Estimates from a network trained on simulations for possibly hypothetical materials (not simulated directly).

compound, symmetry, method, plasma frequency [eV]
Zr8S5N3, "R-3m, #166", ML-r²SCAN, 4.12